KGeO(PO4) in Pna21, no. 33; ML-r²SCAN; bulk modulus 96 GPa
Y36Zn3Co10Ni5 in Immm, no. 71; ML-r²SCAN; bulk modulus 56 GPa
AcCl3 in P63/m, no. 176; ML-r²SCAN; bulk modulus 35.0 GPa
Mo2B2O9 in Pm, no. 6; ML-r²SCAN; bulk modulus 36.7 GPa
Ca3Y2Pt3O12 in P-6, no. 174; ML-r²SCAN; bulk modulus 140 GPa
Y2Si5GeMo9Rh3 in Pnma; ML-r²SCAN; bulk modulus 210 GPa
ZnGa2HfS6 in P-31m; ML-r²SCAN+rVV10; bulk modulus 38.4 GPa
Sc8CoPb3 in P63mc, no. 186; ML-PBEsol; bulk modulus 72 GPa